Estimated by a model fitted to DFT

formula & case & functional & pair binding energy (Be_Hf^{+} + Ca_Hf^{0} -> (Be_Hf-Ca_Hf)^{+}, positive if bound) [eV] \\
\hline
monoclinic hafnium oxide & Be_Hf-Ca_Hf associate & surrogate HSE06 hybrid DFT & 1.53 \\